| compound | symmetry | method | formation enthalpy [eV atom⁻¹] |
|---|---|---|---|
| Sr<sub>2</sub>La<sub>3</sub>Ni<sub>2</sub> | C2/m | ML-DFT (r2SCAN) | -0.06 |